compound	space group	case	functional	heat of solution from its element [eV]
hcp Mo	-	dilute solid solution of arsenic	ML-r²SCAN	0.3
Zr	P6/mmm, #191	dilute solid solution of molybdenum	ML-r²SCAN	1.1
bcc V	-	dilute solid solution of iron	ML-r²SCAN	-0.2